Estimated by a model fitted to DFT

R-3m Ti5Al2C3(0001) on R-3m Bi(0001) by estimated r2SCAN+rVV10 -> work of separation 1.8 J/m²
hexagonal samarium(0001)/trigonal dititanium oxide (01$\bar{1}$1) by estimated r2SCAN+rVV10 -> work of separation 2.5 J/m²
monoclinic cobalt monogermanide (110)/orthorhombic nickel monoboride (010) by estimated r2SCAN+rVV10 -> work of separation 3.3 J/m²
cubic silver chloride (110)/orthorhombic lead chloride (100) by estimated r2SCAN+rVV10 -> work of separation 0.4 J/m²